Estimates, from a fitted model

ML-estimated band-gap energy [electron volts]
CsHf1.62W0.38O6 (space group Fd-3m): 3.7
LaFe0.95Ga0.05O4: 1.2
Ba1.8Sr0.2TiSi2O8: 4.6
DyAs0.95Si0.05Te (space group Pnma): 0.60
PrEuBN3: 1.8
BaGa8SnSe14: 2.4
BaGeSe3: 2.0
AlAuSeO6: 2.9